Calculated results with some random noise added

A complex of Si substituting for Al and B occupying one Al site at nearest-neighbour separation in wurtzite AlN (space group P63mc) was studied in approximate HSE06, where its charge-conserving binding energy for B_Al(0) + Si_Al(-1) → B_Al–Si_Al(-1) equals 0.99 eV.

Within approximate HSE06, the 1NN complex of substitutional Si on the Hf site with Si on the Hf sublattice in HfZrO4 (space group Pc) (an ordered alloy) is found to have a Fermi-level-dependent binding energy at mid-gap of 0.65 eV.